Estimates from a network trained on simulations for materials that may not exist:

We ran ML-r2SCAN+rVV10 on the barium yttrium copper selenide BaYCuSe$_3$ in P2$_1$/m and found that its effective mass of holes is 1.04 m₀. We ran ML-DFT-r2SCAN on NaMg2F5 in Cmcm and found that its effective mass of holes is 6.8 m₀. When the thallium lanthanum tin chloride TlLaSnCl$_6$ in P$\bar{3}$1c is calculated with ML-r2SCAN+rVV10, the effective mass of holes is 1.99 m₀. When Al2InGaO6 in Cm is calculated with ML-r2SCAN, averaged at 300 K, over all directions, the ⟨m$_h$*⟩ is 3.21 m₀. We ran ML-DFT-r2SCAN on Na3Ca2Ta6HgO18F3 in P-1 and found that its effective mass of holes is 4.5 m₀. When SnSe (stannous selenide) in P4$_2$/mbc is calculated with ML-DFT-r2SCAN, the effective mass of holes is 0.286 m₀. We ran ML-r2SCAN+U on Co3Fe4V6O24 in P-1 and found that its effective mass of holes is 13.3 m₀. We ran ML-DFT-r2SCAN on Rb4KCu3F12 in I4/mmm and found that its effective mass of holes is 0.94 m₀. We ran ML-HSE06 with spin-orbit coupling where it matters, averaged at 300 K on Zn2TiAs2I2 in P-4m2 and found that its average effective mass of holes with the HSE06 hybrid functional is 0.44 m₀. When CaSO3 in P21/c is calculated with ML-r2SCAN+U, the effective mass of holes is 5.7 m₀. We ran ML-DFT-r2SCAN on K2TcH9 in P-62m and found that its effective mass of holes is 10.2 m₀. When Mg$_2$Ba$_2$B$_2$TeO$_{10}$ in Cc is calculated with ML-DFT-r2SCAN, the effective mass of holes is 10.5 m₀. When PH14AuC16O8 in P-1 is calculated with ML-r2SCAN+rVV10, the effective mass of holes is 8.1 m₀. When Mg7Mn4CoW4O20 in P21 is calculated with ML-r2SCAN+U, the effective mass of holes is 9.7 m₀. When the radium ruthenium fluoride RaRuF$_6$ in R$\bar{3}$m is calculated with ML-DFT-r2SCAN, the effective mass of holes is 25.6 m₀. When Ni$_2$RbCs$_3$TeO$_3$ in Fmm2 is calculated with ML-r2SCAN+rVV10, the effective mass of holes is 4.3 m₀.